AsBiSb3 (Aem2, #39) by ML-r2SCAN → single-crystal elastic constant C12 24 GPa
Mo2Nb3Rh (P4/mmm, #123) by ML-r2SCAN → single-crystal elastic constant C12 167 GPa
Pt4RuTa5 (P4/mmm, #123) by ML-r2SCAN → single-crystal elastic constant C12 121 GPa
Y4Cu3Al (P4/mmm) by ML-r2SCAN → single-crystal elastic constant C12 50 GPa
Mn5Mo4V (P4/mmm, #123) by ML-r2SCAN → single-crystal elastic constant C12 82 GPa
ScZr12Sn3 (R3m) by ML-r2SCAN → single-crystal elastic constant C12 74 GPa
B2CoO6Sr2 (C2/m, #12) by ML-r2SCAN+U → single-crystal elastic constant C12 86 GPa
Cu6PdRh (Pm-3m, #221) by ML-r2SCAN → single-crystal elastic constant C12 164 GPa
Ca3Cu2P3 (Cmcm, #63) by ML-r2SCAN → single-crystal elastic constant C12 38 GPa
CuGa3Rh3Zn2 (P-62m, #189) by ML-r2SCAN → single-crystal elastic constant C12 132 GPa
CuLaPdSi2 (I-4m2, #119) by ML-r2SCAN → single-crystal elastic constant C12 63 GPa
Cd3TeS2 (Fdd2) by ML-r2SCAN+rVV10 and r2SCAN → single-crystal elastic constant C12 40 GPa
CoSi3Ti (Cmmm, #65) by ML-r2SCAN → single-crystal elastic constant C12 98 GPa
SrPdP (P213) by ML-r2SCAN → single-crystal elastic constant C12 63 GPa
LaNiPtSi (P-6m2, #187) by ML-r2SCAN → single-crystal elastic constant C12 120 GPa
As15S19 (P6_3/m, #176) by ML-r2SCAN → single-crystal elastic constant C12 8 GPa
B3GdO10Sr4 (Cm, #8) by ML-r2SCAN → single-crystal elastic constant C12 61 GPa
NaCuYbF6 (C2/c) by ML-r2SCAN → single-crystal elastic constant C12 51 GPa
Co7Ga2Y3 (R-3m, #166) by ML-r2SCAN → single-crystal elastic constant C12 87 GPa
AlS7VY3 (P6_3, #173) by ML-r2SCAN+rVV10 → single-crystal elastic constant C12 37 GPa
DyNaSe2 (R-3m, #166) by ML-r2SCAN+rVV10 → single-crystal elastic constant C12 26 GPa
Rh2Sc (Fd-3m, #227) by ML-r2SCAN → single-crystal elastic constant C12 151 GPa
Ba2LaO6Sb (P-43m, #215) by ML-r2SCAN → single-crystal elastic constant C12 76 GPa
Ge2IrMo4Se6 (R-3, #148) by ML-r2SCAN → single-crystal elastic constant C12 52 GPa
NbO9Sr3Ti2 (P-3m1, #164) by ML-r2SCAN+U → single-crystal elastic constant C12 111 GPa
BaTa2S6 (C2/m) by ML-r2SCAN+rVV10 → single-crystal elastic constant C12 28 GPa
GaMn3Ni3Sn2 (C2/m, #12) by ML-r2SCAN → single-crystal elastic constant C12 82 GPa
La2Pd3AgGe4 (P-4m2) by ML-r2SCAN → single-crystal elastic constant C12 60 GPa
HfN4Ti3 (Cmmm, #65) by ML-r2SCAN → single-crystal elastic constant C12 133 GPa
Ga2Sc5Si (I4/mcm, #140) by ML-r2SCAN → single-crystal elastic constant C12 35 GPa
Pd7Te2Y (I4/mmm, #139) by ML-r2SCAN → single-crystal elastic constant C12 103 GPa
CdHgMg2S8Zn4 (P-4m2, #115) by ML-r2SCAN+rVV10 → single-crystal elastic constant C12 43 GPa